# Machine-learning estimates for possibly hypothetical materials (not calculations)

We ran ML-r2SCAN+rVV10 on cubic La(111) covered by hexagonal Hf(0001) (remark: this method failed a lab check) and found that its work of separation is 2.62 J/m².
We ran ML-r2SCAN+rVV10 on Zr<sub>2</sub>SnS<sub>6</sub> [P-31m, no. 162] and found that its mean electron effective mass is 0.46 m_e.
We ran ML-r²SCAN on amorphous As63La34Ta3 oxide (remark: a learned potential made the glass) and found that its formation energy is -2.52 eV/atom.
When boron lanthanum oxide glass (B<sub>0.82</sub>La<sub>0.18</sub>O<sub>1.5</sub>) is calculated with ML-r²SCAN (remark: a learned potential made the glass), the static dielectric constant is 7.6.